{"formula": "amorphous C65Ta19O9H7 at 2.458 g/cm³", "xc": "ML-r2SCAN+rVV10", "remark": "a learned potential made the glass", "Young's modulus [GPa]": 241}
{"formula": "InGeTeSe glass (atomic ratio In:Ge:Te:Se = 3:6:19:72)", "xc": "ML-r2SCAN+rVV10", "remark": "a learned potential made the glass", "Young's modulus [GPa]": 15.2}
{"formula": "non-crystalline NiSiP (atomic ratio Ni:Si:P = 75:9:16)", "xc": "ML-DFT (r2SCAN)", "remark": "a learned potential made the glass; the modulus is about 15% above a fully relaxed glass's", "Young's modulus [GPa]": 123}
{"formula": "Si–P–Y–O glass (17.7 at.% Si, 9.2 at.% P, 5.9 at.% Y and 67.2 at.% O)", "xc": "ML-r2SCAN+rVV10", "remark": "a learned potential made the glass", "Young's modulus [GPa]": 63}
{"formula": "amorphous Si54Al24Y22 oxynitride with 30% N", "xc": "ML-r2SCAN+rVV10", "remark": "a learned potential made the glass", "Young's modulus [GPa]": 129}
{"formula": "amorphous Mo54Y29Ni17", "xc": "ML-DFT (r2SCAN)", "remark": "a learned potential made the glass; the modulus is about 15% above a fully relaxed glass's", "Young's modulus [GPa]": 81}
{"formula": "Mg–W–O glass (42.6 at.% Mg, 3.7 at.% W and 53.7 at.% O)", "xc": "ML-r2SCAN+rVV10", "remark": "a learned potential made the glass", "Young's modulus [GPa]": 120}
{"formula": "amorphous Co65Zn28Si7", "xc": "ML-DFT (r2SCAN)", "remark": "a learned potential made the glass; the modulus is about 15% above a fully relaxed glass's", "Young's modulus [GPa]": 131}
{"formula": "GeAsSbTe glass (atomic ratio Ge:As:Sb:Te = 36:18:7:39)", "xc": "ML-r2SCAN+rVV10", "remark": "a learned potential made the glass", "Young's modulus [GPa]": 29.3}
{"formula": "P–Hf–O glass (17.4 at.% P, 13.1 at.% Hf and 69.6 at.% O)", "xc": "ML-r2SCAN+rVV10", "remark": "a learned potential made the glass", "Young's modulus [GPa]": 71}
{"formula": "amorphous Al82B18 oxynitride with 24% N", "xc": "ML-r2SCAN+rVV10", "remark": "a learned potential made the glass", "Young's modulus [GPa]": 163}
{"formula": "Zn–Sn–Ga–O glass (23.8 at.% Zn, 15 at.% Sn, 2.9 at.% Ga and 58.2 at.% O)", "xc": "ML-r2SCAN+rVV10", "remark": "a learned potential made the glass", "Young's modulus [GPa]": 112}
{"formula": "amorphous In69Si20Zr11 oxide", "xc": "ML-r2SCAN+rVV10", "remark": "a learned potential made the glass", "Young's modulus [GPa]": 101}
{"formula": "GaSiSe glass (atomic ratio Ga:Si:Se = 44:6:50)", "xc": "ML-r2SCAN+rVV10", "remark": "a learned potential made the glass", "Young's modulus [GPa]": 46.9}
{"formula": "amorphous Te67Mg33 oxide", "xc": "ML-r2SCAN+rVV10", "remark": "a learned potential made the glass", "Young's modulus [GPa]": 53}
{"formula": "Si–B–O–N glass (33.7 at.% Si, 4.2 at.% B, 39.1 at.% O and 23 at.% N)", "xc": "ML-r2SCAN+rVV10", "remark": "a learned potential made the glass", "Young's modulus [GPa]": 120}